A fitted model's guesses for known or invented materials (not calculations)

ML-PBEsol + SOC gives cubic CaSe$_3$ in Pm$\bar{3}$m a resistivity at 300 K of 29.7 μΩ cm.
ML-r2SCAN gives tetragonal Pd$_5$ZrGe in P4/mmm a resistivity at 300 K of 18.0 μΩ cm.
ML-PBEsol + SOC gives L10-ordered AuFe a resistivity at 300 K of 6.7 μΩ cm.
ML-PBEsol gives rhombohedral PdNi$_3$Mn$_{12}$Y$_8$ in R$\bar{3}$m a resistivity at 300 K of 145 μΩ cm.
ML-r2SCAN predicts that monoclinic Sn$_7$ZrSc$_6$ in C2/m has a resistivity at 300 K of 58 μΩ cm.
ML-PBEsol predicts that monoclinic Ni$_4$GeSi$_3$ in P2$_1$/m has a resistivity at 300 K of 9.7 μΩ cm.
ML-PBEsol gives Ti7Ta3C8 in P-3m1 a resistivity at 300 K of 25.1 μΩ cm.
ML-r2SCAN predicts that cubic Rh$_7$Sr$_4$Si$_6$ in Im$\bar{3}$m has a resistivity at 300 K of 47 μΩ cm.
ML-r2SCAN predicts that orthorhombic Ti$_6$Mn$_8$Co$_5$Ge$_8$Ru$_5$ in Pmmn has a resistivity at 300 K of 104 μΩ cm.
ML-r2SCAN gives monoclinic Bi$_2$Pd$_2$La in P2$_1$/m a resistivity at 300 K of 53 μΩ cm.
ML-r2SCAN predicts that hexagonal CoWAs$_2$ in P6$_3$/mmc has a resistivity at 300 K of 38.8 μΩ cm.
ML-r2SCAN predicts that CaY2Pd2 in R-3m has a resistivity at 300 K of 34.1 μΩ cm.